Rough figures, taken from calculations and perturbed at random.

System: WSeS/ZrS2 bilayer (remark: this method failed a lab check: barrier for holes); functional: approximate r2SCAN+rVV10 with HSE06 band edges; hole barrier from the lower sheet into the upper: about -1.49 eV.
If approximate r2SCAN+rVV10 with HSE06 band edges is used for CF/SnSe2 bilayer (remark: this method failed a lab check: barrier for holes), the resulting hole barrier from the lower sheet into the upper is 2.48 eV.
According to approximate r2SCAN+rVV10 with HSE06 band edges, the hole barrier from the lower sheet into the upper for BiOBr/MgAl2Se4 bilayer (remark: this method failed a lab check: barrier for holes) equals about 2.17 eV.
The hole barrier from the lower sheet into the upper that approximate r2SCAN+rVV10 with HSE06 band edges assigns to Mg(OH)2/PbFI bilayer (remark: this method failed a lab check: barrier for holes) is about -1.1 eV.
Here the hole barrier from the lower sheet into the upper for BiOCl/CdPSe3 bilayer (remark: this method failed a lab check: barrier for holes) is given by approximate r2SCAN+rVV10 with HSE06 band edges as about 2.0 eV.
In approximate r2SCAN+rVV10 with HSE06 band edges, the hole barrier from the lower sheet into the upper associated with ZrSeS/PtSe2 bilayer (remark: this method failed a lab check: barrier for holes) is 0.7 eV.
Evaluating the hole barrier from the lower sheet into the upper for arsenene on InSe (remark: this method failed a lab check: barrier for holes) with approximate r2SCAN+rVV10 with HSE06 band edges gives -0.3 eV.
Evaluating the hole barrier from the lower sheet into the upper for HfSSe/HfS2 bilayer (remark: this method failed a lab check: barrier for holes) with approximate r2SCAN+rVV10 with HSE06 band edges gives about -0.8 eV.
